Surrogate-model predictions

Formula & Theory & Remark & Interfacial work of separation [J m⁻²] \\
\hline
Fm-3m KBr(110) with a Pnma MoO3(100) overlayer & surrogate r2SCAN+rVV10 & - & 0.22 \\
I4/mmm K2MgH4(001) with a R-3m CaUO4(01-12) overlayer & surrogate r2SCAN+rVV10 & - & 0.44 \\
Pm-3m KTaO3(110) with an I-42d MgSiAs2(001) overlayer & surrogate r2SCAN+rVV10 & - & 1.36 \\
P63/mmc PdTe(10-10) on I41/amd BaCu2O2(001) & surrogate r2SCAN+rVV10 & this method failed a lab check: work of separation & 0.94 \\